Surrogate-model predictions for known or invented materials (not simulated directly):

Cs4Rb2Ti2O7 in No. 14 | ML-DFT-HSE06 | estimated energy gap 4.85 eV
HfCoRuGa in No. 216 | ML-DFT-HSE06 | estimated energy gap 0.06 eV
In2BrCl in Pmc21 | ML-DFT-HSE06 | estimated energy gap 1.46 eV
AuSnO3 in No. 65 | ML-DFT-HSE06 | estimated energy gap 0.00 eV
YBO3 in P21/c | ML-DFT-HSE06 | estimated energy gap 7.08 eV
Ac2MoO6 in No. 11 | ML-DFT-HSE06 | estimated energy gap 3.76 eV
Ba3SnO in R-3m | ML-DFT-HSE06 | estimated energy gap 0.36 eV
Ca4FeB2AuN2 in No. 1 | ML-DFT-HSE06 | estimated energy gap 0.00 eV
Rb3LaSb2O6 in No. 164 | ML-DFT-HSE06 | estimated energy gap 4.06 eV
Ga3MnO8 in Pca21 | ML-DFT-HSE06 | estimated energy gap 1.26 eV
NaMgScWO6 in No. 4 | ML-DFT-HSE06 | estimated energy gap 4.96 eV
ZrMgH3 in Cmcm | ML-DFT-HSE06 | estimated energy gap 0.00 eV
Ca3LaF8 in No. 1 | ML-DFT-HSE06 | estimated energy gap 1.68 eV
LiSrVF6 in No. 163 | ML-DFT-HSE06 | estimated energy gap 3.69 eV
ScGeF7 in P21/m | ML-DFT-HSE06 | estimated energy gap 7.93 eV
ThPdO4 in No. 80 | ML-DFT-HSE06 | estimated energy gap 2.39 eV